Q: What does ML-r²SCAN+rVV10 give for Sr6HgTe10 (space group P-1) (at 300 K)?
A: The lattice thermal conductivity is 0.77 W m-1 K-1.